Surrogate-model predictions

Formula  Functional  Remark  Work of separation [J/m²]
NiTe2 (0001) [P-3m1] with a Sr (0001) [P63/mmc] overlayer  ML-estimated r2SCAN+rVV10  -  1.48
AgInS2 (101) [I-42d] with a Pd7Se4 (010) [P21212] overlayer  ML-estimated r2SCAN+rVV10  this method failed a lab check: work of separation  1.26
Ir2Si (010) [Pnma] with a Pd5B2 (100) [C2/c] overlayer  ML-estimated r2SCAN+rVV10  -  3.62
Pm-3m CuAu3(110) on P213 RuSi(100)  ML-estimated r2SCAN+rVV10  this method failed a lab check: work of separation  2.84
Ba2NF (01-12) [R-3m] with a HfTe2 (0001) [P-3m1] overlayer  ML-estimated r2SCAN+rVV10  this method failed a lab check: work of separation  0.61
In (001) [I4/mmm] with a ScNi2 (110) [Fd-3m] overlayer  ML-estimated r2SCAN+rVV10  -  2.87
Pr2O2Te (101) [I4/mmm] with an Y4C5 (100) [Pbam] overlayer  ML-estimated r2SCAN+rVV10  this method failed a lab check: work of separation  1.11
I41/amd YSi2(001) on Fd-3m Si(111)  ML-estimated r2SCAN+rVV10  this method failed a lab check: work of separation  1.97